Neural-network predictions:

We ran ML-r²SCAN+rVV10 and r²SCAN on Ca1 I10 Na8 (Fm-3m, #225) and found that its electron Frohlich coupling is 2.2.